| formula | theory | remark | Young modulus [GPa] |
|---|---|---|---|
| amorphous Zr41Hf30Sr16As13 oxide | ML-r2SCAN+rVV10 | a learned potential made the glass | 108 |
| a-SiAlOxNy (Si:Al = 95:5, O:N = 24:76) | ML-r2SCAN+rVV10 | a learned potential made the glass | 219 |
| a-Zn0.64Sn0.25W0.11O1.47 | ML-r2SCAN+rVV10 | a learned potential made the glass | 97 |
| a-Hf0.17Te0.55Se0.28 | ML-r2SCAN+rVV10 | a learned potential made the glass | 24.0 |
| a-Ga0.63B0.37O1.5 | ML-r2SCAN+rVV10 | a learned potential made the glass | 86 |
| a-HfGeOxNy (Hf:Ge = 60:40, O:N = 66:34) | ML-r2SCAN+rVV10 | a learned potential made the glass | 133 |
| a-Ta0.39Hf0.34Nb0.22Y0.05O2.28 | ML-r2SCAN+rVV10 | a learned potential made the glass | 101 |
| W0.74Fe0.26 metallic glass | ML-r²SCAN | a learned potential made the glass; the modulus is about 15% above a fully relaxed glass's | 207 |
| a-B0.65Te0.35O1.675 | ML-r2SCAN+rVV10 | a learned potential made the glass | 42.9 |
| a-ZrBOxNy (Zr:B = 96:4, O:N = 9:91) | ML-r2SCAN+rVV10 | a learned potential made the glass | 159 |
| amorphous Al86Si10Lu4 oxide | ML-r2SCAN+rVV10 | a learned potential made the glass | 147 |
| a-Zr0.56Al0.22Sn0.17In0.05O1.865 | ML-r2SCAN+rVV10 | a learned potential made the glass | 138 |
| amorphous As41Ge15S44 | ML-r2SCAN+rVV10 | a learned potential made the glass | 20.2 |
| a-Ta0.84Hf0.09Zr0.07O2.42 | ML-r2SCAN+rVV10 | a learned potential made the glass | 98 |
| a-Sb0.05B0.21Te0.1S0.64 | ML-r2SCAN+rVV10 | a learned potential made the glass | 16.0 |
| amorphous Si61Se31Te8 | ML-r2SCAN+rVV10 | a learned potential made the glass | 43.8 |